Machine-learning estimates, not calculations

[ML-predicted HSE06] beta-SiC, pair made of a B substitutional on C and interstitial vanadium: pair binding energy for Fermi energy at the valence band edge (positive means attraction) = 1.7 eV
[estimated HSE06] monoclinic HfO2 in P21/c, Ti-on-Hf substitution as a nearest neighbour of one Cu atom in an interstitial position (remark: shallow levels aren't counted): E(0/-1) − E_VBM = 4.95 eV